Surrogate-model predictions

ML-HSE06 gives Au on Si's site next to Mg on Si's site in diamond cubic Si in Fd-3m a binding energy E_b for neutral defects (isolated defects minus complex) of 2.08 eV.